Rough figures, taken from calculations and perturbed at random.

With approximate DFT-HSE06, the binding energy for neutral pair from neutral constituents (> 0 is attractive) for a complex of substitutional F on the O site and an interstitial H atom (F_O–Hᵢ) in alpha-quartz germania is 2.94 eV.
This section concerns a complex of substitutional Al on the Si site and an O vacancy defect (Al_Si–v_O) in disilicon dinitride oxide (Cmc2₁), whose trap level E_t − E_v (+/-) in approximate PBE0 is 2.4 eV.
In the approximate DFT-r2SCAN description of Tl incorporated on Ge or Si sites at the boundary between the Ge layer and the underlying Si(001) (0.84×10¹⁴/cm²), the interface segregation energy E_seg with respect to bulk Ge is 0.09 eV.
Our approximate DFT-HSE06 estimate of the binding energy for neutral pair from neutral constituents (> 0 is attractive) for Cl on Te's site next to Cl on Te's site in zinc-blende CdTe (F-43m) (remark: the host may rearrange around Cl_Te–Cl_Te(0)) is about 0.2 eV.
In the approximate DFT-r2SCAN description of vacancy-mediated Au diffusion on the Nb sublattice in niobium metal, the activation energy of the diffusion coefficient is about 3.96 eV.
For Ga in place of Ge or Si at the interface of Si0.75Ge0.25 on Si(110) (1.19×10¹⁴ per cm²) (remark: the alloy is an ordered stand-in), the approximate DFT-HSE06 energy to transfer the dopant from the Si₀.₇₅Ge₀.₂₅ interior to the interface is 0.03 eV.
Entry for PbZr0.25Ti0.75O3/CaSnO3 on SrTiO3(001) (remark: this method failed a lab check: barrier for electrons): approximate dielectric-dependent hybrid+SOC conduction band offset E_c(second layer) − E_c(first layer) = about 0.90 eV.
For the metastable trap level E_t − E_v (0/-) for a complex of substitutional C on the O site and an interstitial H atom (C_O–Hᵢ) in bixbyite indium(III) oxide (Ia3̄), the approximate DFT-r2SCAN value is 1.48 eV.
When Re in Pd at 450 K is treated with approximate DFT-r2SCAN, the segregation free energy at grain boundaries (ΔF_seg) is about -0.4 eV.
Applied to N on O's site next to interstitial H in InGaZnO4 (P2/m, an ordered alloy), approximate DFT-r2SCAN gives the binding energy for (N_O-Hᵢ)[0] from N_O[-] + Hᵢ[+] (> 0 is attractive) as 1.28 eV.
The approximate DFT-r2SCAN value of the work of separation with slabs frozen at the interface geometry for an AlNi gate on a-HfSiO₄ (remark: a learned potential made the glass) is about 1.14 J/m^2.
With exchange and correlation described by approximate DFT-HSE06, the energy of an interstitial in AlN away from the interface, relative to the main interface site for Cl as an interstitial at the interface of AlN on GaN(0001) (2.85×10¹⁴ per cm²) is 0.4 eV.
Next is a complex of substitutional Ca on the Al site and substitutional La on the Al site (Ca_Al–La_Al) in α-aluminum oxide (remark: the host may rearrange around Ca_Al–La_Al(+1)), where approximate DFT-HSE06 puts the trap level E_t − E_v (2+/+) at 0.50 eV.
Within approximate r2SCAN+rVV10, the separation work for the Ti(0001)/β-YF3-type YF₃(001) interface (remark: this method failed a lab check: a work of adhesion's change between two substrates) comes to 1.19 J/m^2.
Question: For vacancy-mediated Sn diffusion on the Ti sublattice in C54 titanium disilicide, what is the 3D migration energy E_m (upper bound) in approximate DFT-r2SCAN? Answer: 4.34 eV.
